compound, space group, method, ε2 at 633 nm
AuC2GeTc3Y, #156, ML-r2SCAN meta-GGA, 21.8
CaGeNi2Pd, #107, ML-r2SCAN meta-GGA, 17.6
Ca10La4Sc6Ni5, R3m, ML-r2SCAN meta-GGA, 12.7
GeLa7Na2Te11, #107, ML-r2SCAN+rVV10, 2.6
Au8Pd4Sr, #139, ML-r2SCAN meta-GGA, 14.1
hexagonal Laves phase Os2Sc, -, ML-r2SCAN meta-GGA, 35.3
TaTi4Y, #216, ML-r2SCAN meta-GGA, 28.1
As2Dy2Ga3Ni13, #216, ML-r2SCAN meta-GGA, 20.2
AuHf10Sn7, #162, ML-r2SCAN meta-GGA, 18.0
Y5Cu2Ga, I4/mcm, ML-r2SCAN meta-GGA, 13.2
As7Co9Sb, #176, ML-r2SCAN meta-GGA, 20.9
SrBa5Bi4, P4/mmm, ML-r2SCAN meta-GGA, 7.8
AuMnNi4, #216, ML-r2SCAN meta-GGA, 20.9
LiMg8Y2, #12, ML-r2SCAN meta-GGA, 18.4
AsCeRu, #187, ML-r2SCAN meta-GGA, 24.9
CuGa4GeNi2, #166, ML-r2SCAN meta-GGA, 21.6